Estimated by a model fitted to DFT

crystal & functional & remark & work of separation [J/m²] \\
\hline
Ta2Ni(110)/FeP2(010) & estimated r2SCAN+rVV10 & this method failed a lab check: work of separation & 4.5 \\
NdCd(100)/Cs(100) & estimated r2SCAN+rVV10 & - & 0.7 \\
Pm-3m HoHg(111) on P63/mmc Ta3AlC2(0001) & estimated r2SCAN+rVV10 & - & 3.4 \\
TiSb2(110)/RhSi(100) & estimated r2SCAN+rVV10 & - & 2 \\
Hf3Te2(001)/SrNbO3(010) & estimated r2SCAN+rVV10 & - & 0.9 \\
Cmcm NiB(010) on Pnma LaAsTe(001) & estimated r2SCAN+rVV10 & this method failed a lab check: work of separation & 1.3 \\
Zr(10-10)/TiH2(101) & estimated r2SCAN+rVV10 & - & 3 \\
cubic ZrO2(111)/OsAl2(001) & estimated r2SCAN+rVV10 & - & 1.9 \\